Estimates for ideal, clean interfaces

[surrogate r²SCAN+rVV10] Pmmn Ag3Sn(100) on P21/m HfSe3(001) (remark: this method failed a lab check: work of separation): work of separation = 0.79 J/m²